Predictions of a model fitted to DFT for real and hypothetical materials

crystal	symmetry	system	functional	remark	ionization potential [eV]
LaBiSiO5	C2/c	(100) surface	ML-DFT (r2SCAN)	-	5.83
(CH6N3)(N3O4)	P-1	(10-1) surface	ML-r2SCAN+rVV10	-	6.60
Mg2Sc2O5 (magnesium scandium oxide)	P2/m	(110) surface	ML-DFT (r2SCAN)	-	5.73
Bi3InS6	R3m	(10-17) surface	ML-r2SCAN+rVV10	-	5.69
NaIn3Sb2S2	I-4m2	(114) surface	ML-r2SCAN+rVV10	-	4.90
GaTi2SbO8	P21/c	(20-1) surface	ML-DFT (r2SCAN)	-	8.14
cobalt metagermanate	P4/nmm	(001) surface	ML-DFT (r2SCAN)	-	5.50
CdNiSi2O6	C2/c	(001) surface	ML-r2SCAN+U	-	6.70
Tl4Hg3ZnIn2Ga2Te12	C2/c	(001) surface	ML-DFT (r2SCAN)	-	5.16
Ag4Mn2Se3N10	C2/c	(001) surface	ML-r2SCAN+U	-	4.89
Na2HfSe3 (sodium hafnium selenide)	P-1	(100) surface	ML-DFT (r2SCAN)	-	4.50
La2ZrO5 (lanthanum zirconium oxide)	Pnma	(210) surface	ML-r2SCAN+U	-	5.96
HoAuO3 (holmium gold oxide)	Pnma	(101) surface	ML-r2SCAN+rVV10	4f levels left out	6.00
Cu4MnSi2S7	C2	(11-2) surface	ML-DFT (r2SCAN)	-	5.40
CuMgGe3N5	Cc	(010) surface	ML-r2SCAN+rVV10	-	4.69
Mn2CrV3(PO4)6	P1	(11-2) surface	ML-r2SCAN+U+rVV10	-	6.11